Within ML-r2SCAN+rVV10 with HSE06 band edges, HfPdSn(110) deposited on MoSe₂(0001) is found to have a valence band step from MoSe₂ to HfPdSn of 0.61 eV.